Estimates, from a fitted model

# ML-estimated bandgap [electron volts]; ML-estimated bulk modulus [GPa]
Re3Ir6O6F11: 1.1, 88
CsPrP2H2CO7: 5.9, 39.7
Cs2SiSe3: 2.9, 14.0
Nd2O2CN2: 4.2, 114
CrH4O: 2.8, 25.7
Al0.272Pr0.068Ga1.52In0.14O3: 4.9, 174
SnTe0.3Se0.7: 0.51, 38.8
SrK2GeTe4: 1.5, 18.1
VAg3Se4: 1.1, 23.9
Fe2BAs3O12: 3.1, 67
tetragonal SrLi2Se4Sn [No. 121]: 2.2, 32.4
rhombohedral platinum trifluoride (PtF3) [No. 148]: 1.4, 34.7
CuGd2S4: 1.6, 75
In0.06AgGa0.94Te2: 1.3, 40.6
La0.7Y0.3SbPt: 0.16, 108
InMg2CaN3: 2.3, 107
Ba1.98Ca0.02NiWO6: 3.2, 147
Ba2RbCu3Te5 [C2/m]: 0.52, 31.1
RhC3S3: 2.4, 19.9
Sr2SnS3.88Se0.12: 2.4, 38.8
Pr1.26Bi0.74Ru2O6.94: 0.23, 166
Mg6InSe10: 2.0, 50
MgW0.9S0.1O4: 4.0, 142
La2.27Ca0.73Te4: 1.0, 51